Output of a DFT surrogate for materials that may not exist (not first-principles results):

CaSr2H3Br3O3 in No. 62 / ML-r²SCAN and r²SCAN+rVV10 / electronic permittivity: 3.03
LaSc2BiTe2O12 in P312 / ML-hybrid DFT (HSE06) / electronic permittivity: 3.90
BiScTe3 in No. 160 / ML-r²SCAN and r²SCAN+rVV10 / electronic permittivity: 15.1
V5La4Si4O22 in No. 2 / ML-r²SCAN+U and HSE06 / electronic permittivity: 4.80